The ML-estimated modulus of compression of Tl5CoS4 is roughly 21.1 GPa. The ML-estimated modulus of compression of Re0.89Mo0.11 is roughly 319 GPa. The ML-estimated modulus of compression of Ho2W4N6C is roughly 274 GPa. The ML-estimated modulus of compression of P1.8As0.2O5 is roughly 57 GPa.